Surrogate-model predictions for materials that may not exist

At the ML-r2SCAN+rVV10 with HSE06 band edges level, nitrogen substituting for selenium (N_Se) in ordered Mg0.5Hg0.25Zn0.25Se in #121 (Δμ at the growth limit of lowest defect ΔH_f) (remark: further charges may be stable) shows a defect formation energy of the +2 charge state for E_F at the valence band edge of 3.5 eV.
At the ML-r2SCAN with HSE06 band edges level, a native hafnium interstitial (Hf_i) in Ba3HfBr10 in #63 (Δμ at the growth limit of lowest defect ΔH_f) (remark: further charges may be stable) shows a defect formation energy of the +2 charge state for E_F at the valence band edge of -3.4 eV.
According to ML-r2SCAN with HSE06 band edges, manganese substituting for zirconium (Mn_Zr) in alpha-Zr2N2S (Δμ at the growth limit of lowest defect ΔH_f) (remark: further charges may be stable) has a defect formation energy of the +2 charge state for E_F at the valence band edge of 2.1 eV.
At the ML-r2SCAN with HSE06 band edges level, a native phosphorus interstitial (P_i) in InAl2P3 in #9 (Δμ at the growth limit of lowest defect ΔH_f) (remark: further charges may be stable) shows a defect formation energy of the +2 charge state for E_F at the valence band edge of 2.2 eV.
According to ML-r2SCAN with HSE06 band edges, vanadium substituting for yttrium in Y2O2S in #164 (Δμ at the growth limit of lowest defect ΔH_f) (remark: further charges may be stable) has a defect formation energy of the +2 charge state for E_F at the valence band edge of -1.0 eV.
At the ML-r2SCAN+rVV10 with HSE06 band edges level, a native arsenic interstitial (As_i) in ordered In0.5Ga0.5As in #115 (Δμ at the growth limit of lowest defect ΔH_f) (remark: further charges may be stable) shows a defect formation energy of the +2 charge state for E_F at the valence band edge of 2.6 eV.
According to ML-r2SCAN+rVV10 with HSE06 band edges, a cadmium-on-calcium antisite (Cd_Ca) in CaCdS2 in #115 (Δμ at the growth limit of lowest defect ΔH_f) (remark: further charges may be stable) has a defect formation energy of the +2 charge state for E_F at the valence band edge of -0.1 eV.
According to ML-r2SCAN+rVV10 with HSE06 band edges, a copper vacancy defect (Vac_Cu) in CuTe in #65 (Δμ at the growth limit of lowest defect ΔH_f) (remark: further charges may be stable) has a defect formation energy of the +2 charge state for E_F at the valence band edge of 1.2 eV.